Surrogate-model predictions

Compound  Space group  Case  Functional  Remark  Result
Cu  Fm-3m  Cr_Cu + V_Cu complex, fcc  estimated r2SCAN  -  migration barrier 0.73 eV
bulk hexagonal BN  -  Mn-on-B substitution in the first coordination shell of Al at a site normally held by B  ML-HSE06  shallow levels aren't counted  thermodynamic charge transition level (0/-1) from the valence band 3.21 eV
zinc-blende ZnSe  -  nearest-neighbour configuration of the Ni-on-Zn substitution and substitutional P on the Se site  surrogate HSE06  shallow levels aren't counted  transition level above valence band (+1/0) 0.26 eV
bulk 2H-WSe2  -  C at a site normally held by W immediately neighbouring Si occupying one W site  ML-HSE06  -  complex binding energy for total charge 0 0.35 eV
2H-MoS2  -  one Zn atom in place of a host Mo atom and the Na interstitial side by side  surrogate HSE06  -  association energy for Zn_Mo(-3) + Na_i(+1) → Zn_Mo–Na_i(-2) 1.4 eV
β-Ga2O3  -  O vacancy beside Nb at a Ga site  ML-predicted HSE06  -  binding energy evaluated at the conduction band's bottom 0.18 eV
monoclinic ZrO2  P21/c  Ca on Zr's site next to Ni on Zr's site  estimated HSE06  -  neutral binding energy 0.99 eV
rock-salt MgO  -  Hf substituting for Mg in the first coordination shell of a vacancy left by a missing Mg atom  ML-HSE06  -  pair binding energy at total charge -2 0.45 eV